Estimates, from a fitted model

For each compound: ML-estimated fundamental gap [eV]; ML-estimated volume per atom [Å³/atom]
GeSe4SrZn = 2.45 26.8
Ga2Li2Se6Si = 3.11 23.4
AgCdSe3Sm = 1.70 25.3
Ba0.94Sr0.06F2 = 10.38 19.58
K3PrSb2 = 0.89 37.7
Li2SrBe2F8 = 11.01 11.26
Gd2I9Li9S3 = 3.67 26.8
ZnSe0.9Te0.1 = 2.44 23.2